{"formula": "monoclinic Li₂Pb₃ThS₆", "sg": "C2/m, No. 12", "xc": "ML-r2SCAN+rVV10 shifted to the HSE06 gap", "estimated absorption threshold measured from the band-gap energy [eV]": 0.459}
{"formula": "monoclinic In₂AlAsP₂", "sg": "Cc, No. 9", "xc": "ML-r2SCAN+rVV10 shifted to the HSE06 gap", "estimated absorption threshold measured from the band-gap energy [eV]": 0.085}
{"formula": "triclinic Cs₄ZnPI₅Br₄", "sg": "P-1, No. 2", "xc": "ML-r2SCAN+rVV10 shifted to the HSE06 gap", "estimated absorption threshold measured from the band-gap energy [eV]": 0.140}
{"formula": "C5H9LiO2", "sg": "P21/c", "xc": "ML-r2SCAN shifted to the HSE06 gap", "estimated absorption threshold measured from the band-gap energy [eV]": 0.119}
{"formula": "YAgNiF6", "sg": "P-31c", "xc": "ML-r2SCAN+U shifted to the HSE06 gap", "estimated absorption threshold measured from the band-gap energy [eV]": 0.612}
{"formula": "NiVTcO7", "sg": "P21/m", "xc": "ML-r2SCAN+U shifted to the HSE06 gap", "estimated absorption threshold measured from the band-gap energy [eV]": 0.087}
{"formula": "triclinic Ba₂AlS₄", "sg": "P-1, No. 2", "xc": "ML-r2SCAN+rVV10 shifted to the HSE06 gap", "estimated absorption threshold measured from the band-gap energy [eV]": 0.472}
{"formula": "rhombohedral Ag₃NbTe₃S", "sg": "R3m, No. 160", "xc": "ML-r2SCAN shifted to the HSE06 gap", "estimated absorption threshold measured from the band-gap energy [eV]": 0.639}